Values estimated by a neural network for known or invented materials (not calculations).

SrY3Nb2NO9 (P-1) was studied in ML-r2SCAN, where its electron effective mass equals 2.8 electron masses.